# Surrogate-model predictions for materials that may not exist (not calculations)

Crystal, Method, Electron barrier [eV]
Rh(111) on BaWO4(001) (scheelite structure), ML-r2SCAN+rVV10 with HSE06 band edges, 2.36
Zn(0001) on a ThO₂(110) (fluorite type) substrate, ML-r2SCAN+rVV10 with HSE06 band edges, 2.75
Ta(110) on a ScN(001) (rock salt type) substrate, ML-r2SCAN+rVV10 with HSE06 band edges, -0.46
Cr(110) on a Si₃N₄(101̄0) (α-silicon nitride structure) substrate, ML-r2SCAN+rVV10 with HSE06 band edges, 3.61
Ni(001) on a Li₂O(110) (antifluorite type) substrate, ML-r2SCAN+rVV10 with HSE06 band edges, 3.47
Au(111) on an YTaO₄(010) (M′-fergusonite type) substrate, ML-r2SCAN+rVV10 with HSE06 band edges, 1.93
CuAu(101) on a GeO₂(101) (rutile structure) substrate, ML-r2SCAN+rVV10 with HSE06 band edges, 0.65
W(110) on a Sr-ended SrSnO₃(010) (orthorhombic perovskite type) substrate, ML-r2SCAN+rVV10 with HSE06 band edges, -0.17
Zr(0001) on a TiO₂(100) (rutile structure) substrate, ML-r2SCAN+rVV10 with HSE06 band edges, 0.31
W(110) on a Na₂O(111) (antifluorite type) substrate, ML-r2SCAN+rVV10 with HSE06 band edges, 2.50
Cu3Au(111) on CeO2(110) (fluorite structure), ML-r2SCAN+rVV10 with HSE06 band edges, 0.99
Pt3Sn(111) on HfO2(101) (tetragonal zirconia structure), ML-r2SCAN+rVV10 with HSE06 band edges, 2.87
Ir(111) on an YF₃(001) (β-YF3 type) substrate, ML-r2SCAN+rVV10 with HSE06 band edges, 5.06
Bi(0001) on a Li₃PO₄(010) (lithiophosphate type) substrate, ML-r2SCAN+rVV10 with HSE06 band edges, 4.78
Ru(0001) on a PbWO₄(101) (scheelite type) substrate, ML-r2SCAN+rVV10 with HSE06 band edges, 1.79
CuPd(110) on a MgWO₄(1̄11) (wolframite type) substrate, ML-r2SCAN+rVV10 with HSE06 band edges, 1.07